Machine-learning estimates, not calculations

* Mo₅Ge₃(100) (I4/mcm)/SnO₂(100) (P4₂/mnm) stack: ML-estimated r²SCAN+rVV10 (remark: this method failed a lab check: work of separation) ideal work of separation 1.83 J/m²
* NbAs(103) (I4₁md)/ZrTe₅(010) (Cmcm) stack: ML-estimated r²SCAN+rVV10 ideal work of separation 0.51 J/m²
* Ta₂Si(101) (I4/mcm)/AuZn(100) (Pm3̄m) stack: ML-estimated r²SCAN+rVV10 ideal work of separation 3.45 J/m²
* Mo(100) (Im3̄m)/IrO₂(101) (P4₂/mnm) stack: ML-estimated r²SCAN+rVV10 ideal work of separation 4.57 J/m²